Surrogate-model predictions

When Li on Si's site next to Si on N's site in β-Si3N4 (P63/m) is calculated with surrogate HSE06, the complex binding energy (positive = bound) for neutral pair from neutral constituents is 8.26 eV. We ran estimated r²SCAN on La migration by the interstitial mechanism in WSe2 (P63/mmc) (bulk 2H, charge +3) and found that its migration barrier is 1.62 eV. We ran ML-HSE06 on a Si dopant on an O site complexed with vanadium at an interstitial site in polar orthorhombic HfO2 (Pca21) (remark: shallow levels aren't counted) and found that its transition level ε(-1/-2) measured from the VBM is 4.82 eV. When a La_Ga-Li_i pair in GaN is calculated with ML-HSE06, the complex binding energy (positive = bound) for neutral pair from neutral constituents is 0.19 eV. When a Sb_Al-W_Al pair in theta-Al2O3 is calculated with ML-estimated HSE06 (remark: shallow levels aren't counted), the transition level ε(+1/0) measured down from the CBM is 2.08 eV. When migration of the Fe interstitial in SiC (F-43m) (3C, charge state +1) is calculated with estimated r²SCAN, the migration barrier is 2.24 eV. We ran ML-HSE06 on La on Ga's site next to Y on Ga's site in beta-Ga2O3 (C2/m) (remark: shallow levels aren't counted) and found that its transition level ε(+1/0) measured from the VBM is 0.58 eV. We ran surrogate HSE06 on a Ga_La-N_O pair in hexagonal La2O3 (P-3m1) (remark: shallow levels aren't counted) and found that its transition level ε(+3/+2) measured from the VBM is 1.95 eV.